Q: What does ML-r2SCAN+rVV10 with HSE06 band edges give for R-3c LaAlO3(01-12) covered by P-3m1 Co2AlSi2(11-20) (remark: this method failed a lab check)?
A: The p-SBH is 3.03 eV.